crystal  symmetry  system  theory  surface energy per unit area [J/m²]
monoclinic cadmium metaborate  P2_1/c  (001) surface  ML-r2SCAN+rVV10  1.19
monoclinic Li4Sr3Si2N6  C2/m  (111) surface  ML-r2SCAN+rVV10  1.07